formula; space group; functional; result
(111)-oriented GdOs₂B₂ surface; Fddd, no. 70; ML-RPBE; ΔE_N (RPBE) -1.03 eV
(022̄1)-oriented Sc₄Pt₁₀W surface; P3, no. 143; ML-DFT (r2SCAN); E_ads of CO (r2SCAN) -2.09 eV
(112̄2)-oriented Sc₂HfC₃ surface; P3̄m1, no. 164; an ML model of the study of adsorption in HSE06 (starting from r2SCAN's structures); CO adsorption energy (HSE06) -2.45 eV
(111)-oriented CuNi₇ surface; Fm3̄m, no. 225; ML-DFT (r2SCAN); DFT-r2SCAN adsorption energy of atomic hydrogen -0.65 eV
(001)-oriented GaIr₄ surface; P2₁/c, no. 14; ML-RPBE; ΔE_H (RPBE) -0.27 eV
(010)-oriented KNa₂PtO₂ surface; Pnnm, no. 58; ML-BEEF-vdW, on RPBE's structures; ΔE_OOH* (BEEF-vdW) 2.78 eV
(221)-oriented Ti₃Sc₅ surface; Cmmm, no. 65; ML-RPBE; ΔE_H (RPBE) -1.06 eV
(010)-oriented BiRh₂AsS₆ surface; Cm, no. 8; ML-RPBE; ΔE_N (RPBE) 1.15 eV
(100)-oriented Hf₃TiC₄ surface; Pm3̄m, no. 221; ML-DFT (r2SCAN); DFT-r2SCAN adsorption energy of atomic sulfur -1.54 eV
(111)-oriented GeZn₂Ga surface; P4/mmm, no. 123; ML-RPBE; DFT-RPBE OH adsorption energy 0.01 eV
(010)-oriented Ca₅YAg₆ surface; Cmmm, no. 65; ML-DFT (r2SCAN); DFT-r2SCAN adsorption energy of atomic sulfur -2.87 eV
(112)-oriented Ta₂CoB₂ surface; Immm, no. 71; an ML model of the study of adsorption in HSE06 (starting from r2SCAN's structures); O adsorption energy (HSE06) -1.84 eV
(0001)-oriented Ti₃Zn surface; P6₃/mmc, no. 194; an ML model of the study of adsorption in HSE06 (starting from r2SCAN+rVV10's structures); CO adsorption energy (HSE06) -3.28 eV
(010)-oriented CdGeSe surface; Pmn2₁, no. 31; an ML model of the study of adsorption in HSE06+D4 (starting from r2SCAN's structures); O* adsorption energy ΔE_ads (hybrid DFT, HSE06+D4) 1.93 eV
(111)-oriented Os₂Al₃Si surface; Fd3̄m, no. 227; an ML model of the study of adsorption in HSE06 (starting from r2SCAN+rVV10's structures); S adsorption energy (HSE06) -1.96 eV
(100)-oriented PtGeLa surface; P2₁3, no. 198; ML-RPBE; DFT-RPBE CO adsorption energy -0.95 eV